Estimates, from a fitted model

For each compound: ML-estimated forbidden gap [eV]; ML-estimated heat conductivity [W/(m K)]; ML-estimated volume per atom [Å³]
Y1.81In0.19O3 = 5.40, 5.6, 14.6
Cu3NbS3.26Se0.74 = 2.43, 2.9, 21
Ca3BiNO3 = 2.13, 2.0, 16.2
Ba2MnAg1.7484K0.1116Se2O2 = 1.22, 1.2, 20
InSb2Se3.88S0.12Br = 1.39, 0.59, 27
Lu2MnSe4 (lutetium manganese selenide) = 2.14, 2.6, 26
Na0.99Fe0.21Ni0.79O2 (R-3m) = 0.84, 4.2, 10.2
Ba2Mg2Co12O22 (barium magnesium cobalt oxide) = 1.24, 4.1, 11.0
CsCd4In5S12 (cesium cadmium indium sulfide) = 2.40, 1.3, 25
Li0.03Ag0.97AlSe2 = 2.64, 0.73, 24
Cd3S4 (cadmium sulfide) = 2.00, 1.6, 23
tribarium dinitride = 0.82, 1.1, 28
Fe0.15Bi2Se2.25S0.75 = 0.51, 0.61, 27
Cd0.99Bi0.01O (cadmium bismuth oxide) = 2.47, 6.8, 13.0
Cs1.88Rb0.12Ge2S5 = 3.09, 0.8, 31
Cu0.7129Ag0.0221Ga0.71Ge0.285S2 = 2.19, 1.8, 19.4